Surrogate-model predictions

{"compound": "P-3m1 ZrTe2(0001) on P42/mnm MgF2(101)", "method": "estimated r²SCAN+rVV10", "remark": "this method failed a lab check: work of separation", "W_sep [J/m²]": 0.23}
{"compound": "cubic LaH2(111)/tetragonal ZnGa2S4(100)", "method": "estimated r²SCAN+rVV10", "remark": "this method failed a lab check: work of separation", "W_sep [J/m²]": 1.36}